a-SiO2/a-HfO2 heterostructure with a ternary oxide interlayer of 50 cation% Ag and 50 cation% Te
functional: ML-r²SCAN
remark: a learned potential made the glass; this method failed a lab check; the HfO2 is largely crystalline
threshold shift: -0.91 V

a-SiO2/a-HfO2 heterostructure with a ternary oxide interlayer of 75 cation% P and 25 cation% Mo
functional: ML-r²SCAN
remark: a learned potential made the glass; this method failed a lab check; the HfO2 is largely crystalline
threshold shift: -0.46 V

a-SiO2/a-HfO2 heterostructure with a ternary oxide interlayer of 75 cation% Th and 25 cation% Sn
functional: ML-r²SCAN
remark: a learned potential made the glass; this method failed a lab check; the HfO2 is largely crystalline
threshold shift: -0.33 V

amorphous SiO2/HfO2 with an oxide layer of 75% Th and 25% P
functional: ML-r²SCAN
remark: a learned potential made the glass; this method failed a lab check; the HfO2 is largely crystalline
threshold shift: -0.41 V